Formula & Symmetry & Functional & Remark & Highest phonon wavenumber at q = 0 (without LO–TO splitting) [cm⁻¹] \\
\hline
Na8Cu6Si2Sn & P2/m & ML-r2SCAN & without LO-TO splitting & 371 \\